Within ML-r²SCAN, Pt3AgTc16ZrHf3 (P4/mbm, no. 127) is found to have a ρλ figure of merit along the worst transport axis of 21.2 ×10⁻¹⁶ Ω m². AuSn18Ni2Co15 (P1, no. 1) was studied in ML-r²SCAN, where its ρλ figure of merit along the worst transport axis equals 58 ×10⁻¹⁶ Ω m². Er4Nb6Fe2Si9 (C2) was studied in ML-r²SCAN, where its ρλ figure of merit along the worst transport axis equals 67 ×10⁻¹⁶ Ω m². PdIrMg4Sb2 (P-6m2, no. 187) was studied in ML-r²SCAN, where its ρλ figure of merit along the worst transport axis equals 153 ×10⁻¹⁶ Ω m². Within ML-r²SCAN, heazlewoodite (Ni3S2) is found to have a ρλ figure of merit along the worst transport axis of 20.6 ×10⁻¹⁶ Ω m². Within ML-r²SCAN, Ga5Pd3Ba2 (Ibam, no. 72) is found to have a ρλ figure of merit along the worst transport axis of 31.4 ×10⁻¹⁶ Ω m². NiPtSe5 (Immm, no. 71) was studied in ML-r2SCAN+rVV10, where its ρλ figure of merit along the worst transport axis equals 82 ×10⁻¹⁶ Ω m². Within ML-r²SCAN, Ca2Fe5ZnGa2 (P4/mbm) is found to have a ρλ figure of merit along the worst transport axis of 30.0 ×10⁻¹⁶ Ω m². Within ML-r²SCAN, Ga4AlNi2Sr (R-3m, no. 166) is found to have a ρλ figure of merit along the worst transport axis of 48.9 ×10⁻¹⁶ Ω m². YAlAg6 (P4/mmm, no. 123) was studied in ML-r²SCAN, where its ρλ figure of merit along the worst transport axis equals 14.8 ×10⁻¹⁶ Ω m². Within ML-r²SCAN, Pt6Co2W (C2/m, no. 12) is found to have a ρλ figure of merit along the worst transport axis of 18.8 ×10⁻¹⁶ Ω m². Within ML-r²SCAN, Cu2RhMgSc4 (R-3m, no. 166) is found to have a ρλ figure of merit along the worst transport axis of 15.2 ×10⁻¹⁶ Ω m².